Tc4Br3ClF12 [P63/m], at 300 K
functional: ML-r2SCAN+rVV10
isotopically pure lattice thermal conductivity: 1.51 W/(m K)

Sr5ZnNb36O96 [Pm]
functional: ML-DFT-r2SCAN
mean electron effective mass: 1.17 electron masses

TbScGa4Ni18 [Fmmm]
functional: ML-DFT-r2SCAN
shear modulus: 78 GPa

Er4MoO4 [P-6m2]
functional: ML-DFT-r2SCAN
remark: 4f levels left out
estimated band gap: 0.00 eV